Approximate values: calculated results with some random noise added.

Applied to a Re3B/GaSb (110) Schottky junction (remark: this method failed its lab check), approximate r2SCAN with HSE06 band edges gives the n-SBH as 0.15 eV.
For a system consisting of an AuGa/β-Ga2O3 (-201) Schottky junction (remark: this method failed its lab check), the approximate r2SCAN with HSE06 band edges n-SBH is 0.34 eV.
What does approximate r2SCAN with HSE06 band edges give for the n-SBH of a Mo3Si/InP (001) Schottky junction (remark: this method failed a lab check: a barrier's change between two contacts on one III–V crystal; this method failed a lab check: a barrier's change between two nitrides or other such compounds on Si or Ge)? 0.74 eV.
Entry for a C49-TiSi2/ZnS (110) Schottky junction (remark: this method failed a lab check: a barrier's change between two contacts on one III–V crystal; this method failed a lab check: a barrier's change between two nitrides or other such compounds on Si or Ge): approximate r2SCAN with HSE06 band edges n-SBH = 1.3 eV.
For ZrGe2 (001) on LaGaO3 (100) (remark: this method failed a lab check: a barrier's change between two metals on one substrate), we find the approximate r2SCAN+rVV10 with HSE06 band edges n-SBH to be about 1.81 eV.
Density functional theory with approximate r2SCAN+rVV10 with HSE06 band edges puts the n-SBH for the Pt (100)–1L h-BN interface at about 3.8 eV.
As for a Sc2Sb/ZnO (0001) Schottky junction (remark: this method failed its lab check), the n-SBH with approximate r2SCAN with HSE06 band edges comes out at -0.9 eV.
With exchange and correlation described by approximate r2SCAN+rVV10 with HSE06 band edges, the n-SBH for Cmcm TiSi2(010) on Pnma Cs2S(100) (remark: this method failed a lab check: a barrier's change between two metals on one substrate) is about 3.00 eV.
For AuZn (110) on AgInTe2 (110) (remark: this method failed a lab check: a barrier's change between two metals on one substrate), the approximate r2SCAN+rVV10 with HSE06 band edges n-SBH is about -0.14 eV.
What does approximate r2SCAN with HSE06 band edges give for the n-SBH of Ti3SiC2 on H-terminated diamond(001) (remark: this method failed its lab check)? about 5.05 eV.
In this work, the n-SBH for a CaAu5/GaN (0001) Schottky junction (remark: this method failed its lab check) at the approximate r2SCAN with HSE06 band edges level is about 0.8 eV.
Within approximate r2SCAN+rVV10 with HSE06 band edges, the n-SBH for P-3m1 Co2AlSi2(11-20) on P41212 SiO2(001) (remark: this method failed a lab check: a barrier's change between two metals on one substrate) comes to about 3.80 eV.
The short answer is that the approximate r2SCAN with HSE06 band edges n-SBH for a RhBi/AlGaN2 (000-1) Schottky junction (remark: this method failed its lab check) is about 3.5 eV.
Turning to Fm-3m Cu(111) on R-3c Ga2O3(0001) (remark: this method failed a lab check: a barrier's change between two metals on one substrate), the approximate r2SCAN+rVV10 with HSE06 band edges n-SBH amounts to 1.5 eV.
In approximate r2SCAN with HSE06 band edges, the n-SBH associated with LaRu2 on 4H-SiC(000-1) (remark: this method failed its lab check) is 1.40 eV.
